a MnSi/ZnS(001) stack was studied in ML-r2SCAN, where its interfacial energy per unit area (γ$_{int}$) equals 2.2 J/m².
Within ML-r²SCAN with hybrid band edges, the a-Ni$_{0.7}$Ta$_{0.3}$O$_{1.45}$/GaN heterojunction (remark: a learned potential made the glass; this method failed a lab check) is found to have a conduction-edge offset (Ni$_{0.7}$Ta$_{0.3}$O$_{1.45}$ relative to GaN) of 1.5 eV.
Within ML-r²SCAN+rVV10, the (010) surface of Hf-Ni-Ir-Pt compound Hf$_3$Ni$_4$Ir$_2$Pt (Cm, no. 8) is found to have a work function Φ of 4.5 eV.
the Sr-Ag-In compound SrAg$_2$In$_6$ (C222, no. 21) was studied in ML-r2SCAN, where its ω$_p$ equals 5.3 eV.
Within ML-r²SCAN+rVV10, Mn2RhTe6 (Pmm2) is found to have a shear modulus of elasticity of 18 GPa.
The (001) surface of EuGdV2O8 (I-4m2) was studied in ML-r2SCAN, where its surface energy equals 0.7 J/m².
a HfRu/CdS(0001) stack was studied in ML-r2SCAN, where its interfacial energy per unit area (γ$_{int}$) equals 0.3 J/m².
glassy Al$_{0.39}$As$_{0.12}$Te$_{0.29}$Se$_{0.2}$ was studied in ML-r²SCAN with HSE06's shift (remark: a learned potential made the glass; this method failed a lab check), where its estimated Tauc gap energy E$_T$ equals 1.7 eV.
monolayer MoS2 on Ti2CCl2 was studied in ML-r²SCAN+rVV10 with HSE06 band edges (remark: this method failed a lab check), where its φ$_{Bn}$ equals 0.6 eV.
Within ML-HSE06, K$_6$Si$_2$O$_7$ (P2$_1$/c, no. 14) is found to have a clamped-ion dielectric permittivity ε(∞) of 2.3.
amorphous Zn54In28Sn15Ga3 oxide was studied in ML-r²SCAN+rVV10 (remark: a learned potential made the glass), where its formation energy per atom equals -1.7 eV/atom.
Within ML-r²SCAN on a learned potential's paths, Mn migration by the vacancy mechanism in Nb2Ru5GaMn2 (P4/mbm) (path: the easiest) is found to have a diffusion energy barrier of 2.3 eV.
Within ML-r2SCAN, the (20-21) surface of manganese antimonide (MnSb$_3$) (P6$_3$/mmc, no. 194) is found to have a surface energy of 0.4 J/m².
Within ML-r2SCAN, GaCuHgGeS4 (I-4) is found to have an effective hole mass of 1.0 mₑ.
A neutral In vacancy defect (Vac$_\text{In}$) in In-Ga-Sn compound In$_6$GaSn (P-1, no. 2) (In-rich growth conditions) was studied in ML-r2SCAN, where its ΔE$_f$ equals 0.3 eV.
Within ML-r2SCAN, TiH2 on SiGe(110) is found to have an interfacial energy per unit area (γ$_{int}$) of 1.1 J/m².
Within ML-r2SCAN, the (100) surface of BaSb$_2$Te$_4$ (Pnma, no. 62) is found to have an ionization potential of 4.5 eV.
the La-Sc-In compound LaSc$_5$In$_3$ (P-6m2, no. 187) was studied in ML-r2SCAN, where its estimated band-gap energy equals 0.0 eV.
Within ML-r²SCAN+D3, amorphous As14Ge10Se42S34 (remark: a learned potential made the glass) is found to have an estimated E$_g$ (without band tails) of 2.0 eV.
Within ML-r²SCAN+rVV10, a Td-WTe$_2$ contact to 1L-h-BN is found to have a rigid work of separation of 0.2 J/m².
Within ML-r2SCAN, ordered Cd$_{0.25}$Mg$_{0.75}$Se (P-43m, no. 215) (remark: without LO-TO splitting) is found to have a highest optical phonon frequency at Γ of 295 cm⁻¹.
Within ML-r2SCAN, the (101) surface of Cu$_3$Te$_{10}$Pd$_6$Se$_5$ (I422, no. 97) is found to have a work function Φ of 5.0 eV.
glassy Ga$_{0.05}$Ge$_{0.43}$As$_{0.2}$Te$_{0.32}$ was studied in ML-r²SCAN+D3 (remark: a learned potential made the glass), where its formation energy per atom equals 0.0 eV/atom.
the Pb(111)/ZnTiO$_3$(10−14) interface was studied in ML-r²SCAN+rVV10 with HSE06 band edges, where its φ$_{Bn}$ equals 0.9 eV.
Within ML-r²SCAN+rVV10, Mg7Be21Al2GeSe32 (P-43m) (temperature: 300) is found to have a direction-averaged phonon thermal conductivity of the isotopically pure crystal at room temperature from the Boltzmann transport equation with r2SCAN of 10 W/(m·K).
Within ML-r²SCAN+rVV10, CdPb$_2$O$_2$IN (P1, no. 1) is found to have an effective hole mass of 1.3 mₑ.
a TaC(100) contact to 1L-h-BN was studied in ML-r²SCAN+rVV10 with HSE06 band edges (remark: this method failed a lab check), where its φ$_{Bn}$ equals 2.0 eV.
Within ML-r²SCAN+rVV10, a neutral O vacancy defect (Vac$_\text{O}$) in BaGePdTiO$_6$ (R-3m, no. 166) (O-rich growth conditions) is found to have a ΔE$_f$ of 3.3 eV.
Within ML-r²SCAN+rVV10, a Ti$_2$CCl$_2$ contact to 1L-TiS$_3$ is found to have a rigid work of separation of 0.3 J/m².
Within an ML model of a learned potential, amorphous Mg71Al17Si12 oxide is found to have a density of 2.9 g/cc.
barium aluminum hafnium oxide (BaAl$_2$HfO$_6$) (C2/c, no. 15) (temperature: 300) was studied in ML-r2SCAN, where its direction-averaged phonon thermal conductivity of the isotopically pure crystal at room temperature from the Boltzmann transport equation with r2SCAN equals 4 W/(m·K).
Within ML-r²SCAN+rVV10, the tetragonal MgGeP$_2$(001)/monoclinic PrNbO$_4$(010) interface, lattice match 3 (remark: this method failed a lab check) is found to have a work of separation (WoS) of 0.9 J/m².